Surrogate-model predictions

Calculations on Cs2Se3(110) with a PtTe(0001) overlayer with ML-r2SCAN+rVV10 (remark: this method failed a lab check: work of separation) yield an ideal work of separation of 0.4 J/m2.

Calculations on a film of Mo(110) on NiGe(011) (MnP type) with ML-r2SCAN+rVV10 (remark: this method has passed no lab check, and failed one on pairs that react) yield an ideal work of separation of 3.4 J/m2.